Rough figures, taken from calculations and perturbed at random.

For reference, the approximate r2SCAN+rVV10 with HSE06 band edges valence band offset ΔEv (positive if lower in SnTe) for the silver indium telluride (110)/tin telluride (110) interface is -0.48 eV.
The approximate r2SCAN+rVV10 with HSE06 band edges result for the valence band offset ΔEv (positive if lower in HfNCl) of HfNCl on ZrNI (remark: this method failed a lab check: barrier for holes) is 2.1 eV.
This section concerns the indium(101)/gallium(II) sulfide monolayer junction, whose Wad (unrelaxed) in approximate r2SCAN+rVV10 is 0.6 J m⁻².
The short answer is that the approximate r2SCAN with HSE06 band edges Schottky barrier height for electrons for a Nb₃Ir contact to α-Ga₂O₃(112̄0) (remark: this method failed its lab check) is 0.77 eV.
Based on approximate DFT (r2SCAN), the migration barrier at least along [1 1 1] for C migration by the vacancy mechanism in In2O3 (Ia-3, bixbyite, on O's site, paired with a vacancy of O, charge 0) (remark: r2SCAN's barrier changed by -0.36 eV from the smaller supercell to the larger, so it may not be converged in the cell's size) is estimated at 1.87 eV.
For As- or P-site C at the In₀.₅Al₀.₅As-on-InP(001) interface (impurity sheet density 1.43×10¹⁴ cm⁻²), the impurity energy difference (In₀.₅Al₀.₅As bulk minus InP bulk) at the approximate DFT (r2SCAN) level of theory is -0.40 eV.
Approximate r2SCAN+rVV10 work per unit area to separate the interface into two free surfaces for P-3m1 SrMg2As2(0001) on Pnma GeSe(100): about 0.68 J m⁻².
The approximate r2SCAN (VASP, relaxed) change in electron barrier height (ΔΦB,n) for sample 17 of the Si₀.₅Ge₀.₅/amorphous Ti₀.₅₀(Si,Ge)0.50 junction with Si replaced by Ga at site 1 of plane 1 (neighbour shell of 1 Ti, 1 Ge and 3 Si) is 0.1 eV.
What does approximate DFT (r2SCAN) give for the ε(4+/3+) − Ev of the (Al(Si)–N(O)) defect complex in zircon-type HfO₄Si (remark: Al_Si–N_O(+4) has rearranged away from the named sites)? about 0.3 eV.
